Estimated by a model fitted to DFT

Q: What does ML-estimated r2SCAN+rVV10 give for TaB(111)/Mg(0001)?
A: The work of separation is 2.4 J/m^2.

Q: What does ML-estimated r2SCAN+rVV10 give for LaMg₃(110)/Li(100)?
A: The work of separation is 1.2 J/m^2.

Task: estimate the ML-estimated r2SCAN+rVV10 result for RuAl(100)/MgSiAs₂(001) (remark: this method failed a lab check: work of separation).
Answer: work of separation 4.3 J/m^2

Q: What does ML-estimated r2SCAN+rVV10 give for Y₅Si₃(101̄0)/NbSe₃(001)?
A: The work of separation is 2.4 J/m^2.

Q: What does ML-estimated r2SCAN+rVV10 give for Ca(001) on SrSnO3(001) (orthorhombic perovskite structure) (remark: this method failed a lab check: a work of adhesion's change between two substrates)?
A: The work of separation is 2.7 J/m^2.

Q: What does ML-estimated r2SCAN+rVV10 give for ZnF₂(101)/BaMg₂Bi₂(0001)?
A: The work of separation is 1 J/m^2.

Task: estimate the ML-estimated r2SCAN+rVV10 result for Pm-3m SrHg(111) on P6/mmm SrPd5(0001).
Answer: work of separation 3.5 J/m^2

Q: What does ML-estimated r2SCAN+rVV10 give for SrWO₄(101)/ZnGeAs₂(101)?
A: The work of separation is 0.4 J/m^2.

Task: estimate the ML-estimated r2SCAN+rVV10 result for a CuZn(110) coating on VSi-terminated A15-type V₃Si(001) (remark: this method has passed no lab check, and failed one on pairs that react).
Answer: work of separation 3.6 J/m^2

Q: What does ML-estimated r2SCAN+rVV10 give for Nb₂AlC(0001)/WB₂(0001)?
A: The work of separation is 6.5 J/m^2.

Task: estimate the ML-estimated r2SCAN+rVV10 result for NdHg(110)/Mg(101̄0).
Answer: work of separation 1.6 J/m^2

Q: What does ML-estimated r2SCAN+rVV10 give for LaSn₃(111)/Ca(111)?
A: The work of separation is 1.6 J/m^2.